These calculated values have been blurred a little, so none is exact

Calculations on the complex formed by a vacancy on the oxygen sublattice and aluminum-site yttrium in alpha-Al2O3 (space group R-3c) with approximate HSE06 hybrid DFT (remark: a lower state of Y_Al–v_O(+3) may be missing) yield a binding energy (positive if they attract) (Y_Al(+1) + v_O(+2) → Y_Al–v_O(+3)) of 0.88 eV. With approximate HSE06 hybrid DFT, we obtain for the complex formed by nitrogen-site sulfur and gallium-site aluminum in GaN a binding energy (positive if they attract) (Fermi level at the valence band's top) of -0.25 eV. Calculations on O on N's site next to a vacancy of Si in beta-Si3N4 (space group P63/m) with approximate HSE06 hybrid DFT (remark: O_N–v_Si can rearrange into a lower defect; v_Si(-4) may not be converged; v_Si can rearrange into a lower defect) yield a binding energy (positive if they attract) (O_N(+1) + v_Si(-4) → O_N–v_Si(-3)) of 4.64 eV.